Surrogate-model predictions for materials that may not exist (not calculations)

orthorhombic Y₂Zr₃C₃S [Cmcm] / ML-DFT (r2SCAN) / volume 16.6 Å³/atom
monoclinic TaSiN₃ [Pc] / ML-DFT (r2SCAN) / volume 11.4 Å³/atom
cubic CaFe₈As₂₅ [Pm-3] / ML-DFT (r2SCAN) / volume 17.2 Å³/atom
monoclinic K₄Sb₃Se₁₄ [C2/c] / ML-r²SCAN+rVV10 / volume 30.3 Å³/atom
orthorhombic GaC [Pma2] / ML-r²SCAN+rVV10 / volume 13.1 Å³/atom
orthorhombic Ti₂NbGe₃ [Pmmn] / ML-DFT (r2SCAN) / volume 16.2 Å³/atom
tetragonal CeCu₂Ge₂ [I4/mmm] / ML-r²SCAN+rVV10 / volume 17.3 Å³/atom
rhombohedral K₄CoBr₅ [R-3] / ML-r²SCAN+rVV10 / volume 33.1 Å³/atom